Estimates, from a fitted model

Columns: ML-estimated Vickers hardness [GPa]; ML-estimated thermal conductivity [W/(m K)]; ML-estimated volume per atom [Å³]; ML-estimated formation enthalpy [eV per atom]
Nb0.98Hf0.02C0.98 19.1 56 11.07 -0.73
Te2Sn 0.92 1.66 31.5 -0.21
LaCu11Pd 4.88 57 13.85 -0.11
PrEuFe2Si4 7.1 2.94 17.71 -0.61
Na2CBr6 0.462 0.68 30.1 -0.84
MoAlCl3O2 3.92 3.39 19.57 -1.96
PdP 6.1 17.7 15.45 -0.49
NaNbCuBi2O7 4.87 1.45 13.31 -1.80
Nb2Ho 2.47 13.6 21.5 -0.02
CuLa2Sc2O7 8.6 3.22 12.60 -3.37
InPt4 2.14 23.5 15.73 -0.32
BiBe2Br7 0.95 0.64 29.9 -0.98
Sr0.9Ba0.1NdCuS3 (Pnma) 2.94 1.21 22.7 -1.91
CrFeIr 4.66 18.5 12.85 -0.12
RhB2 17.1 49.4 8.92 -0.26
F 0.52 2.33 15.15 -0.22
Ag3BiSe0.3S2.7 0.96 0.229 22.1 -0.21
Hf0.21Ta0.79B 26.1 55 11.49 -0.87
Ca3Ge5 3.85 11.8 23.1 -0.53
Bi1.37Sb0.55Ru0.48Pt0.52 3.11 1.52 24.1 -0.18
GaAgP2S6 2.48 1.62 20.8 -0.46
TlPtAs 3.23 7.1 21.1 -0.30
Yb0.25Lu0.75Cu 2.55 31.2 20.4 -0.26
tetragonal GaV5B2 (I4/mcm) 14.4 26.7 11.68 -0.54